Surrogate-model predictions for possibly hypothetical materials (not calculations).

Compound, Space group, System, Method, Remark, Result
Ag1 Dy1 S2, I-42d, silver vacancy defect, ML-r2SCAN with HSE06 band edges, further charges may be stable; 4f levels left out, charge-state transition level (0/-1) referenced to the VBM 0.2 eV
a-Fe0.65Co0.17P0.18, -, -, ML-r2SCAN, a learned potential made the glass, E_form -0.1 eV/atom
melt-quenched amorphous La0.6Ca0.4O1.3, -, -, ML-r2SCAN+rVV10, a learned potential made the glass, E_form -3.4 eV/atom
"melt-quenched amorphous SiTiOxNy (Si:Ti = 81:19, O:N = 77:23)", -, -, an ML model of a learned potential, -, ρ 2.6 g cm⁻³
LaCu2 on Ge(001), -, -, ML-r2SCAN with HSE06 band edges, this method failed a lab check, n-type Schottky barrier 0.3 eV
hexagonal Sc2O2S(0001)/hexagonal Si3N4(0001) stack, -, -, ML-r2SCAN+rVV10, this method failed a lab check, interface separation energy 2.5 J/m2
Br4 I1 Rb1, C2/c, (010) facet, ML-r2SCAN+rVV10, -, E_surf 0.1 J/m2
SbO2, I4/m, -, ML-HSE06, -, electronic part of the relative permittivity (ε_el) 4.5
C7H2AgI3O2, P21/c, -, ML-r2SCAN+rVV10, -, elastic shear modulus 6 GPa
Ta3Co4Sn2Ge3, P1, -, ML-r2SCAN, -, unscreened plasma frequency 1.5 eV
Fe15 Ir1 Mo18 Ta15 V3, P-62m, -, ML-r2SCAN, -, incompressibility 226 GPa
Cd3Cu3Ga, C2/m, -, ML-r2SCAN, -, unscreened plasma frequency 6.5 eV
"rhombohedral KSmS2(10-14)/PbFCl-type LaSF(101) stack, coincidence cell 3", -, -, ML-r2SCAN+rVV10, this method failed a lab check, interface separation energy 0.9 J/m2
PtIn gate electrode on Al2O3, -, -, ML-r2SCAN, a learned potential made the glass, unrelaxed W_sep 0.8 J/m2
Co3 Cr2 Zn1, P4/mmm, -, ML-r2SCAN, -, unscreened plasma frequency 3.0 eV
a-SiO2/a-HfO2 interface with Lu–Sm oxide interlayer (cation ratio 50:50), -, -, ML-r2SCAN, a learned potential made the glass; this method failed a lab check; the HfO2 is largely crystalline, threshold voltage shift -0.37 V
InAs–MgSSe (12.5% Se) heterointerface on a (110) Ge substrate, -, -, ML-HSE06 + spin-orbit coupling, this method failed a lab check, hole barrier from InAs into MgS0.875Se0.125 2.5 eV
O6 Sb1 Sc1 Zn2, P2_1/c, oxygen vacancy defect, ML-r2SCAN with HSE06 band edges, further charges may be stable, charge-state transition level (+1/0) referenced to the VBM 2.6 eV
InAs3O6, P-1, at 300 K, ML-r2SCAN, -, lattice thermal conductivity without isotope scattering 1.9 W/mK
orthorhombic MgSiN2(100)/cubic BeSe(100) heterojunction, -, -, ML-r2SCAN+rVV10 with HSE06 band edges, -, hole barrier from MgSiN2 into BeSe -1.1 eV
"Ta3Sn/Si(110) stack, with segregated S", -, -, ML-r2SCAN, -, interfacial energy per unit area (γ_int) 0.3 J/m2
Hg2 In3 K1 Na2 Te8, P2_1/c, -, ML-r2SCANh, -, heat of formation -0.7 eV/atom
Ni1 O5 Sn2, P2_1/c, -, ML-r2SCAN+U, -, heat of formation -1.7 eV/atom
Mo9 O25, Pc, (100) facet, ML-r2SCAN, -, E_surf 0.5 J/m2
Fe6 Mn2 Ni2 Rh1, P-6m2, -, ML-r2SCAN, -, elastic shear modulus 61 GPa
Br6 Li1 Nb1, R-3, -, ML-r2SCAN+rVV10, -, predicted band-gap energy 1.5 eV
Rb2LiBiO3, P213, temperature: 300, ML-r2SCAN, -, "isotropic average of the lattice thermal conductivity tensor at 300 K without isotopic disorder (phonon Boltzmann equation, r2SCAN meta-GGA) 0.8 W/mK"
Pt6AuSe, Fm-3m, -, ML-r2SCAN, -, predicted band-gap energy 0.0 eV
Cd3 Mg1 S4, Pmn2_1, -, ML-r2SCAN, -, r2SCAN high-frequency relative permittivity 4.9
Au2 Cs2 S4 Y1, Fddd, -, ML-GW (G₀W₀@HSE06), -, predicted band-gap energy 0.8 eV
Al2 Cu1 Hf2 N5, R-3m, -, ML-r2SCAN, without LO-TO splitting, top zone-centre optical mode 819 cm-1
Ge6 Mg4 Ru7, Cmce, "neutral germanium vacancy defect, germanium-rich environment", ML-r2SCAN, -, E_form 2.7 eV